# Estimates from a network trained on simulations for materials that may not exist

ML-HSE06 on a learned potential's paths run on monoclinic MgGeSe2 (No. 6), V_{Mg} migration, ion charge: 2, path: the easiest finished: Em = 0.76 eV